Estimated by a model fitted to DFT

Task: estimate the ML-estimated HSE06 result for gallium substituting for titanium paired with lithium at a titanium site in rutile TiO2 (remark: shallow levels aren't counted).
Answer: (-2/-4) level measured from the valence band maximum 0.99 eV

Task: estimate the estimated HSE06 result for Nb on La's site next to Si on O's site in A-La2O3.
Answer: energy gain upon Nb_La(+2) + Si_O(+6) → Nb_La–Si_O(+8) -0.29 eV

Task: estimate the estimated HSE06 result for a La atom occupying a Ga site next to a La_Ga substitution in wurtzite GaN (remark: shallow levels aren't counted).
Answer: energy of the +1/0 transition above the valence band top 0.31 eV

Task: estimate the ML-HSE06 result for a B_Ga substitution paired with a missing Zn atom in InGaZnO4 (space group P2/m) (an ordered alloy).
Answer: binding energy evaluated at mid-gap 0.25 eV

Task: estimate the ML-estimated r2SCAN result for P on interstitial sites, q = +3 in HfO2 (space group P21/c) (monoclinic).
Answer: migration barrier 2.63 eV

Task: estimate the surrogate HSE06 result for a complex of a missing Ge atom and a Na atom at an interstitial site in tetragonal GeO2.
Answer: stabilization energy of the pair in v_Ge(-4) + Na_i(+1) → v_Ge–Na_i(-3) 3.54 eV

Q: What does ML-estimated HSE06 give for an extra, interstitial Li atom beside N in place of one O atom in θ-Al2O3 (remark: shallow levels aren't counted)?
A: The transition level above valence band (+2/+1) is 0.72 eV.

Q: What does ML-predicted r2SCAN give for P_int in the 0 charge state in SiGe (ordered zinc-blende)?
A: The migration barrier is 0.66 eV.

Task: estimate the estimated HSE06 result for a nearest-neighbor pair of interstitial oxygen and an extra, interstitial nitrogen atom in cubic diamond (C) (remark: shallow levels aren't counted).
Answer: CBM-referenced depth of ε(+1/0) 3.47 eV

Q: What does estimated HSE06 give for Cl replacing a C atom next to Cl replacing a C atom in 4H-SiC (space group P63mc)?
A: The binding energy of the pair in charge state -1 is 0.93 eV.

Task: estimate the ML-HSE06 result for Hf on Be's site next to Zr on Be's site in wurtzite BeO (space group P63mc).
Answer: binding energy of the complex formed via Hf_Be(-1) + Zr_Be(0) → Hf_Be–Zr_Be(-1) 2.51 eV

Q: What does estimated HSE06 give for Zr occupying one Si site with an extra C atom between lattice sites as its nearest neighbour in alpha-quartz SiO2?
A: The energy released by the reaction Zr_Si(0) + C_i(+1) → Zr_Si–C_i(+1) is 0.52 eV.

Task: estimate the ML-r2SCAN result for Zn_i carrying total charge 0 in ZrO2 (tetragonal).
Answer: migration energy 1.24 eV

Task: estimate the ML-predicted HSE06 result for the P_Si-Cl_i pair in orthorhombic Si2N2O.
Answer: binding energy, neutral complex from neutral partners 4.19 eV

Q: What does surrogate HSE06 give for carbon substituting for nitrogen paired with indium substituting for silicon in beta-Si3N4 (space group P63/m)?
A: The binding energy for all-neutral constituents is 1.69 eV.

Task: estimate the ML-predicted HSE06 result for a single F interstitial paired with a single Cu interstitial at nearest-neighbour distance in c-Si (remark: shallow levels aren't counted).
Answer: +2/0 transition level relative to the CBM (downward) 0.87 eV

Task: estimate the estimated HSE06 result for As_i in the -1 charge state in zinc-blende GaP.
Answer: long-range migration barrier 0.93 eV

Task: estimate the estimated HSE06 result for substitutional Y on the Zn sublattice beside Sn on the Zn site in wurtzite ZnO.
Answer: complex binding energy for total charge +3 -0.84 eV

Task: estimate the surrogate r2SCAN result for vacancy-mediated In_Ni (V_Ni partner) in NiSi (orthorhombic).
Answer: migration enthalpy 2.61 eV

Task: estimate the estimated HSE06 result for the first-neighbour pair formed by P at a site normally held by N and the La_Al substitutional defect in wurtzite AlN (remark: shallow levels aren't counted).
Answer: position of the +3/+2 level above the VBM 0.59 eV

Q: What does surrogate HSE06 give for C on N's site next to F on N's site in BN (space group F-43m)?
A: The charge-conserving binding energy for C_N(-1) + F_N(+2) → C_N–F_N(+1) is 1.95 eV.

Task: estimate the ML-estimated r2SCAN result for the Fe interstitial in charge state +1 in rock-salt MgO.
Answer: migration barrier 0.22 eV

Q: What does ML-estimated HSE06 give for a complex of a sulfur atom occupying an oxygen site and a hydrogen atom at an interstitial site in HfZrO4 (space group Pc) (an ordered alloy) (remark: shallow levels aren't counted)?
A: The E_C − ε(-1/-3) is 0.09 eV.

Q: What does estimated HSE06 give for F at an interstitial site as a nearest neighbour of a single Br atom replacing Te in zinc-blende CdTe (space group F-43m)?
A: The defect-pair binding energy for Br_Te(+1) + F_i(-1) → Br_Te–F_i(0) is 0.59 eV.

Q: What does estimated HSE06 give for W at a site normally held by Ce immediately neighbouring Be on the Ce sublattice in fluorite CeO2 (remark: shallow levels aren't counted)?
A: The E(0/-1) − E_VBM is 3.01 eV.

Task: estimate the estimated HSE06 result for Ag substituting for Sn in the first coordination shell of substitutional B on the Sn site in rutile SnO2.
Answer: neutral binding energy 1.38 eV

Q: What does surrogate HSE06 give for the Mg_La-Si_Al complex in rhombohedral LaAlO3 (remark: shallow levels aren't counted)?
A: The thermodynamic +2/+1 level above the valence band is 0.19 eV.

Q: What does ML-predicted HSE06 give for As on O's site next to a vacancy of Y in cubic Y2O3 (space group Ia-3)?
A: The energy gain upon As_O(+2) + v_Y(0) → As_O–v_Y(+2) is 6.53 eV.

Q: What does estimated HSE06 give for interstitially diffusing Sc carrying total charge +3 in fluorite CaF2?
A: The migration barrier is 2.41 eV.

Task: estimate the ML-HSE06 result for S migration by the vacancy mechanism in YF3 (space group Pnma) (orthorhombic, on F's site, paired with a vacancy of F, charge -2).
Answer: long-range migration barrier 2.23 eV

Q: What does surrogate HSE06 give for a complex of substitutional C on the Sb sublattice and interstitial Co in zinc-blende GaSb (space group F-43m)?
A: The binding energy (positive if they attract) (C_Sb(-1) + Co_i(+1) → C_Sb–Co_i(0)) is 0.38 eV.

Task: estimate the ML-estimated r2SCAN result for interstitial Ti diffusion in BAs (space group F-43m) (zinc-blende, charge +4).
Answer: activation energy for migration 2.79 eV